# Output of a DFT surrogate for materials that may not exist (not first-principles results)

We ran ML-r2SCAN on Hf9Ta2Cu6Rh (space group Cmmm) and found that its imaginary part of the interband dielectric function at 1 eV is 42.1.

When KNaHfF6 (space group P-3) is calculated with ML-r2SCAN, the V/N is 15.3 Å3/atom.

We ran ML-r2SCAN on Tb3CuAsS7 (space group P-1) and found that its Debye temperature from the mean lattice vibrational frequency is 362 K.

When SrLa2Zn6 (space group P6/mmm) is calculated with ML-r2SCAN, the absorption cross section per unit volume of a small sphere in water from 700 to 1350 nm is 5.06 μm²/μm³.

We ran ML-r2SCAN on CoPt7 (space group Fm-3m) and found that its calculated density is 19.5 g/cm3.

We ran ML-r2SCAN+rVV10 shifted to the HSE06 gap on Sn2MoO4 (space group P4_2/m) and found that its c-axis refractive index at 589 nm is 2.82.

When ErSc3Co4O12 (space group P-1) (at 300 K) is calculated with ML-r2SCAN, the anharmonic phonon line width in % of frequency (heat-capacity-weighted average) is 1.28.

When HfPd5Sn (space group P4/mmm) is calculated with ML-r2SCAN (remark: probably metallic, and in good metals electrons carry most of the heat), the minimal lattice thermal conductivity (k_min) is 0.756 W/(m·K).

We ran ML-r2SCAN+U+rVV10 shifted to the HSE06 gap on CuMnSnBr6 (space group P312) and found that its birefringence Δn at 589 nm is 0.197.

We ran ML-r2SCAN on Y4Ni2GaCu (space group R-3m) and found that its V/N is 20.5 Å3/atom.

We ran ML-r2SCAN on TiPd4Mg5 (space group P-1) and found that its spectral reflectance R(λ) at 633 nm is 65.4 %.

We ran ML-r2SCAN on ZrMn2 (space group Fd-3m) and found that its largest phonon band gap is 0 cm⁻¹.